Surrogate-model predictions

When B on Zr's site next to N on O's site in monoclinic ZrO2 [P21/c] is calculated with ML-estimated DFT-HSE06, the binding energy of the complex (isolated defects minus complex) for Fermi energy at the conduction band edge is -0.08 eV. When the Si–Ga complex (Si_Zr–Ga_Zr) in monoclinic ordered Hf₀.₅Zr₀.₅O₂ [Pc, #7] (compositionally ordered alloy) is calculated with surrogate DFT-HSE06 (remark: shallow levels aren't counted), the double donor level (+2/+1) above Ev is 0.5 eV.